Machine-learning estimates for real and hypothetical materials

[ML-DFT (r2SCAN)] PdIr6NiFe2Mn2 (P21/m): resistivity times mean free path along worst axis = 28 ×10⁻¹⁶ Ω m²